Machine-learning estimates, not calculations

Task: estimate the ML-estimated r2SCAN+rVV10 result for Pm-3m RbCaF3(100) on Pm-3m CsBr(110).
Answer: W_sep 0.37 J m-2

Q: What does ML-estimated r2SCAN+rVV10 give for cubic YMg(110) on a cubic TiW(110) [bcc (110)] substrate?
A: The W_sep is 2.71 J m-2.

Q: What does ML-estimated r2SCAN+rVV10 give for the La(001)/B-ended MgB2(10−14) (aluminium diboride type) interface (remark: this method has passed no lab check, and failed one on pairs that react)?
A: The W_sep is 2.65 J m-2.

Task: estimate the ML-estimated r2SCAN+rVV10 result for cubic HfIr3(111) on an orthorhombic AuSn4(010) substrate.
Answer: W_sep 2.63 J m-2

Q: What does ML-estimated r2SCAN+rVV10 give for tetragonal TaO2(100) on a cubic YAg(110) substrate?
A: The W_sep is 1.88 J m-2.

Q: What does ML-estimated r2SCAN+rVV10 give for Fd-3m YNi2(111) on Pnma YAlO3(110) (remark: this method failed a lab check: work of separation)?
A: The W_sep is 2.59 J m-2.

Task: estimate the ML-estimated r2SCAN+rVV10 result for orthorhombic Zn2PN3(100) on an orthorhombic Ta3N5(110) substrate.
Answer: W_sep 1.56 J m-2

Task: estimate the ML-estimated r2SCAN+rVV10 result for cubic Li(100) on a cubic RuGe(100) substrate (remark: this method failed a lab check: work of separation).
Answer: W_sep 2.31 J m-2

Q: What does ML-estimated r2SCAN+rVV10 give for cubic Ag(100) on a hexagonal AlB2(0001) substrate?
A: The W_sep is 2.28 J m-2.

Q: What does ML-estimated r2SCAN+rVV10 give for P63/mmc Sm(0001) on Pnma Cr3C2(101)?
A: The W_sep is 3.66 J m-2.

Q: What does ML-estimated r2SCAN+rVV10 give for P6/mmm SrAg5(0001) on Pm-3m Pd3Sn(111)?
A: The W_sep is 2.4 J m-2.

Task: estimate the ML-estimated r2SCAN+rVV10 result for P-3m1 Ta2C(10-10) on Pnma Sb2S3(101) (remark: this method failed a lab check: work of separation).
Answer: W_sep 3.75 J m-2

Q: What does ML-estimated r2SCAN+rVV10 give for cubic ThP(100) on a cubic Li(111) substrate?
A: The W_sep is 1.14 J m-2.

Q: What does ML-estimated r2SCAN+rVV10 give for orthorhombic NiB(010) on an orthorhombic Sr3P4(100) substrate (remark: this method failed a lab check: work of separation)?
A: The W_sep is 1.78 J m-2.

Q: What does ML-estimated r2SCAN+rVV10 give for orthorhombic Sr2PdO3(001) on a cubic K2PtCl6(111) substrate?
A: The W_sep is 0.63 J m-2.

Task: estimate the ML-estimated r2SCAN+rVV10 result for hexagonal Nb3Se4(10-10) on a cubic Ni3Si(100) substrate.
Answer: W_sep 2.16 J m-2